Approximate values: calculated results with some random noise added.

If approximate r2SCAN is used for substitutional sulfur on the oxygen site complexed with substitutional zirconium on the gallium site in β-gallium(III) oxide, the resulting lowest energy found relative to the nearest pair (charge +1, 3.53 Å apart) is about -0.7 eV.
With approximate r2SCAN, the lowest energy found relative to the nearest pair (charge -2, 3.89 Å apart) for substitutional hafnium on the silicon site complexed with substitutional magnesium on the silicon site in β-silicon nitride is about -0.54 eV.
We consider Al on Hf's site next to Sn on Hf's site in monoclinic HfO2 (P21/c), for which the approximate r2SCAN lowest energy found relative to the nearest pair (charge -1, 4.54 Å apart) is 0.01 eV.
The approximate r2SCAN lowest energy found relative to the nearest pair (charge -2, 4.04 Å apart) for substitutional lanthanum on the hafnium site complexed with substitutional nitrogen on the oxygen site in HZO (HfZrO<sub>4</sub>) (Pc, compositionally ordered alloy) is -0.14 eV.
The lowest energy found relative to the nearest pair (charge -2, 4.54 Å apart) that approximate r2SCAN assigns to In on Hf's site next to La on Hf's site in monoclinic HfO2 (P21/c) is about -0.2 eV.
Approximate r2SCAN puts the lowest energy found relative to the nearest pair (charge -2, 4.01 Å apart) for substitutional aluminum complexed with substitutional gallium in diamond-cubic germanium (Fd-3m) at -0.31 eV.
Turning to substitutional cadmium on the gallium site complexed with substitutional zinc on the gallium site in wurtzite gallium(III) nitride (P6<sub>3</sub>mc), the approximate r2SCAN lowest energy found relative to the nearest pair (charge -2, 4.5 Å apart) amounts to -0.1 eV.
The lowest energy found relative to the nearest pair (charge +2, 3.08 Å apart) that approximate r2SCAN assigns to S on N's site next to Ti on Al's site in wurtzite AlN (P63mc) is about -0.24 eV.
We consider substitutional nitrogen on the oxygen site complexed with substitutional zinc on the aluminum site in sapphire (aluminum oxide), for which the approximate r2SCAN lowest energy found relative to the nearest pair (charge -2, 3.86 Å apart) is about -0.04 eV.
Approximate r2SCAN puts the lowest energy found relative to the nearest pair (charge -1, 4.41 Å apart) for Al on Sc's site next to N on O's site in cubic Sc2O3 (Ia-3) at about -0.19 eV.
Approximate r2SCAN | substitutional fluorine on the oxygen site complexed with substitutional magnesium on the silicon site in alpha-quartz silicon dioxide | lowest energy found relative to the nearest pair (charge -1, 3.62 Å apart) | 2.5 eV
The approximate r2SCAN lowest energy found relative to the nearest pair (charge 0, 4.11 Å apart) for substitutional germanium on the indium site complexed with substitutional nitrogen on the oxygen site in bixbyite indium(III) oxide (Ia-3) is 0.1 eV.
